# A fitted model's guesses

| formula | symmetry | method | mean electron mass [m_e] |
|---|---|---|---|
| C8H15Cl3N2O4 | P2_1 | ML-r²SCAN+rVV10 | 10.0 |